ML estimates.

According to ML-r2SCAN+rVV10 with HSE06 band edges, Fm-3m Pt(111) on I-42d ZnSiAs2(110) (remark: this method failed a lab check) has a Schottky barrier Φn of 0.93 eV.

According to ML-r2SCAN+rVV10 with HSE06 band edges, the Mo2C(010)/RbSmSe2(10-14) contact (remark: this method failed a lab check; 4f levels left out) has a Schottky barrier Φn of 0.56 eV.

According to ML-r2SCAN+rVV10 with HSE06 band edges, the TiW(111) [bcc (111)]/InAs(110) contact (remark: this method failed a lab check) has a Schottky barrier Φn of -0.31 eV.

According to ML-r2SCAN+rVV10 with HSE06 band edges, the YGe3(010)/Th3P4(100) contact (remark: this method failed a lab check) has a Schottky barrier Φn of -0.21 eV.

At the ML-r2SCAN+rVV10 with HSE06 band edges level, the Al(100)/PbCl2(100) contact, lattice match 3 (remark: this method failed a lab check) shows a Schottky barrier Φn of 1.26 eV.

According to ML-r2SCAN+rVV10 with HSE06 band edges, the Pt2Si(101)/CeO2(110) contact (remark: this method failed a lab check) has a Schottky barrier Φn of 0.92 eV.

At the ML-r2SCAN+rVV10 with HSE06 band edges level, the Pt3Si(10-1)/Ga2Se3(010) contact, lattice match 2 (remark: this method failed a lab check) shows a Schottky barrier Φn of 1.11 eV.

According to ML-r2SCAN+rVV10 with HSE06 band edges, the Na(110)/AlN(10-10) contact, lattice match 2 (remark: this method failed a lab check) has a Schottky barrier Φn of 2.49 eV.

At the ML-r2SCAN+rVV10 with HSE06 band edges level, the Co2MnGa(100)/Cu2WS4(001) contact (remark: this method failed a lab check) shows a Schottky barrier Φn of 0.81 eV.

At the ML-r2SCAN+rVV10 with HSE06 band edges level, the NiSi2(110)/BaMgF4(010) contact (remark: this method failed a lab check) shows a Schottky barrier Φn of 3.35 eV.

At the ML-r2SCAN+rVV10 with HSE06 band edges level, the NbAs2(20-1)/Cu2O(110) contact (remark: this method failed a lab check) shows a Schottky barrier Φn of 1.05 eV.

According to ML-r2SCAN+rVV10 with HSE06 band edges, the Ni3B(010)/LaNbO4(110) contact, lattice match 3 (remark: this method failed a lab check) has a Schottky barrier Φn of 1.81 eV.